Machine-learning estimates, not calculations

With estimated HSE06, we obtain for the 1NN complex of the W-on-Al substitution with one In atom in place of a host Al atom in zinc-blende AlAs in F-43m (remark: shallow levels aren't counted) a transition level for +3/+2 relative to the VBM of 0.27 eV.
Calculations on calcium in place of one zirconium atom paired with substitutional tungsten on the zirconium sublattice in monoclinic ZrO2 with ML-HSE06 (remark: shallow levels aren't counted) yield a -1/-2 ionization level above the VBM of 3.97 eV.
Calculations on Cl substituting for O next to Mo at an Al site in alpha-Al2O3 in R-3c with ML-predicted HSE06 (remark: shallow levels aren't counted) yield a transition level above valence band (-1/-2) of 7.63 eV.
Calculations on a nearest-neighbor pair of interstitial lithium and arsenic replacing a carbon atom in cubic diamond (C) with estimated HSE06 (remark: shallow levels aren't counted) yield a +1/0 charge-state transition energy above the VBM of 2.81 eV.
With surrogate HSE06, we obtain for F substituting for O with the Mg-on-Ti substitution as its nearest neighbour in rutile TiO2 in P42/mnm (remark: shallow levels aren't counted) a (-1/-2) level measured from the valence band maximum of 3.19 eV.
With ML-HSE06, we obtain for the Zr-on-Si substitution and C occupying one Si site side by side in β-Si3N4 (remark: shallow levels aren't counted) a 0/-1 ionization level above the VBM of 3.55 eV.
Calculations on the first-neighbour pair formed by Ge occupying one Ga site and N occupying one Sb site in zinc-blende GaSb with ML-HSE06 (remark: shallow levels aren't counted) yield a +1/0 ionization level above the VBM of 0.51 eV.
With surrogate HSE06, we obtain for the Li_B substitutional defect and substitutional Ti on the B site on neighbouring sites in cubic BAs in F-43m (remark: shallow levels aren't counted) a transition level above valence band (+1/0) of 0.19 eV.
Calculations on a complex of Sn substituting for Ga and a N interstitial in wurtzite GaN in P63mc with ML-estimated HSE06 (remark: shallow levels aren't counted) yield a location of ε(+1/0) above the valence band edge of 1.79 eV.
With surrogate HSE06, we obtain for a complex of Cl on the C site and a N interstitial in zinc-blende SiC (remark: shallow levels aren't counted) a (+2/+1) level measured from the valence band maximum of 1.74 eV.
With estimated HSE06, we obtain for S in place of one O atom paired with substitutional Sb on the Si sublattice in alpha-quartz SiO2 in P3221 (remark: shallow levels aren't counted) a location of ε(+4/+3) above the valence band edge of 0.03 eV.
With surrogate HSE06, we obtain for an extra, interstitial chromium atom beside a cadmium atom occupying a tin site in litharge-type SnO (remark: shallow levels aren't counted) a +1/0 level, VBM-referenced of 0.4 eV.
Calculations on S substituting for O next to a single W atom replacing La in hexagonal La2O3 with ML-estimated HSE06 (remark: shallow levels aren't counted) yield a transition level above valence band (+7/+5) of 1 eV.
With surrogate HSE06, we obtain for a complex of Mo in place of one Sn atom and Si on the Sn site in rutile SnO2 (remark: shallow levels aren't counted) a transition level above valence band (+1/0) of 2.8 eV.
Calculations on the N_O-V_O complex in monoclinic HfO2 with ML-predicted HSE06 (remark: shallow levels aren't counted) yield a +4/+1 charge-state transition energy above the VBM of 1.31 eV.
With ML-predicted HSE06, we obtain for a Re atom occupying an Al site paired with a N vacancy in wurtzite AlN in P63mc (remark: shallow levels aren't counted) a location of ε(+2/+1) above the valence band edge of 2.13 eV.